A fitted model's guesses for real and hypothetical materials (not first-principles results)

* CaMg2(CO3)3 [Cc], Ca migration by the vacancy mechanism, charge: 1, path: the easiest: ML-r²SCAN on a learned potential's paths migration energy 1.66 eV
* Ta3Fe2B10C6 [No. 164], (01-14) slab: ML-r²SCAN work function φ 4.45 eV
* YAlN2(010) [Pmc21] [wurtzite (10-10)] grown on Al2O3(100) [C2/m]: ML-r²SCAN+rVV10 with HSE06 band edges valence band offset of YAlN2 with respect to Al2O3 3.06 eV
* B17H15BrO [No. 5]: ML-r²SCAN+rVV10 hole eff. mass 13.6 m_0